Properties predicted by machine learning for real and hypothetical materials (not simulated directly):

Calculations on Ni3Sc on amorphous SiO2 with ML-r2SCAN (remark: a learned potential made the glass) yield an unrelaxed work of separation of 1.8 J/m².
With ML-r2SCAN, we obtain for largely disordered Be₃Hf in contact with a-Al₂O₃ (remark: a learned potential made the glass) an unrelaxed work of separation of 3.7 J/m².
With ML-r2SCAN, we obtain for crystalline W₃Zr in contact with a-HfO₂, with 7 O/nm² at the interface (remark: a learned potential made the glass) an unrelaxed work of separation of 3.3 J/m².
With ML-r2SCAN, we obtain for In₃Tl in contact with a-Al₂O₃ (remark: a learned potential made the glass) an unrelaxed work of separation of 0.4 J/m².
Calculations on Y₃Ni in contact with a-ZrO₂ with ML-r2SCAN (remark: a learned potential made the glass) yield an unrelaxed work of separation of 4.4 J/m².
Calculations on MoFe in contact with a-ZrO₂ with ML-r2SCAN (remark: a learned potential made the glass) yield an unrelaxed work of separation of 2.9 J/m².
Calculations on CdNi in contact with a-ZrO₂ with ML-r2SCAN (remark: a learned potential made the glass) yield an unrelaxed work of separation of 0.7 J/m².
With ML-r2SCAN, we obtain for YRu in contact with a-SiO₂ (remark: a learned potential made the glass) an unrelaxed work of separation of 2.1 J/m².
Calculations on V₃Ru in contact with a-Al₂O₃ with ML-r2SCAN (remark: a learned potential made the glass) yield an unrelaxed work of separation of 2.7 J/m².
Calculations on largely disordered SrTi in contact with a-HfSiO₄ with ML-r2SCAN (remark: a learned potential made the glass) yield an unrelaxed work of separation of 3.1 J/m².
Calculations on crystalline Ir₃Sc in contact with a-Al₂O₃ with ML-r2SCAN (remark: a learned potential made the glass) yield an unrelaxed work of separation of 3.1 J/m².
Calculations on Zr₃Sc in contact with a-HfO₂ with ML-r2SCAN (remark: a learned potential made the glass) yield an unrelaxed work of separation of 3.8 J/m².
Calculations on BaSb in contact with a-SiO₂ with ML-r2SCAN (remark: a learned potential made the glass) yield an unrelaxed work of separation of 1.3 J/m².
With ML-r2SCAN, we obtain for La₃Ir in contact with a-HfO₂, with 4.5 O/nm² at the interface (remark: a learned potential made the glass) an unrelaxed work of separation of 3.4 J/m².
Calculations on crystalline Ru3Mo on amorphous Al2O3 with ML-r2SCAN (remark: a learned potential made the glass) yield an unrelaxed work of separation of 1.8 J/m².
With ML-r2SCAN, we obtain for TiSr in contact with a-ZrO₂ (remark: a learned potential made the glass) an unrelaxed work of separation of 3.3 J/m².